Output of a DFT surrogate for possibly hypothetical materials

Q: What does ML-r2SCAN meta-GGA give for monoclinic Na<sub>4</sub>SnSb<sub>4</sub>PbSe<sub>12</sub> (P2<sub>1</sub>/c)?
A: The effective hole mass is 0.95 m_0.

Q: What does ML-r2SCAN+rVV10 with HSE06 band edges give for H on Te's site in K2Te (Fm-3m) (remark: further charges may be stable)?
A: The (0/+) level relative to the valence band maximum is 1.65 eV.

Task: estimate the ML-r2SCAN+rVV10 result for the Ru(10-10)/1L PdSe<sub>2</sub> contact.
Answer: work of adhesion W<sub>adh</sub> for rigid separation 4.60 J m-2

Task: estimate the ML-HSE06 hybrid DFT result for cubic CuAuSi (F-43m).
Answer: estimated band gap 0.00 eV

Task: estimate the ML-r2SCAN meta-GGA result for MgCdSe2 (I-42d).
Answer: electronic dielectric permittivity ε<sub>el</sub> (r2SCAN meta-GGA) 5.14

Q: What does ML-r2SCAN+rVV10 give for tetragonal Gd<sub>2</sub>Rh<sub>2</sub>Hg(100) (P4/mbm)?
A: The surface energy is 1.45 J m-2.

Q: What does ML-HSE06 hybrid DFT give for KLuMnS3 (Cmcm)?
A: The formation energy from the elements is -1.72 eV atom⁻¹.

Q: What does ML-r2SCAN meta-GGA give for monoclinic Y<sub>3</sub>RuSi<sub>3</sub>(20-1) (C2/m)?
A: The hydrogen adsorption energy calculated with the r²SCAN functional is -0.68 eV.